Machine-learning estimates, not calculations

Crystal; Space group; Case; Theory; Remark; Result
Si-I; -; pair made of a substitutional vanadium atom and interstitial Li; estimated HSE06; shallow levels aren't counted; (+/0) level relative to the valence band maximum 0.51 eV
hexagonal La2O3; P-3m1; P–vacancy complex (P_{La}–V_{La}); ML-predicted HSE06; shallow levels aren't counted; (3−/5−) level relative to the valence band maximum 4.7 eV
HfZrO4; Pc; La on Hf's site next to Li on Zr's site, an ordered alloy; ML-estimated HSE06; shallow levels aren't counted; (2+/+) level relative to the valence band maximum 0.47 eV
monoclinic HfO2; P21/c; Sc on Hf's site next to Si on Hf's site; ML-predicted HSE06; shallow levels aren't counted; acceptor ionization energy (0/−) 0.98 eV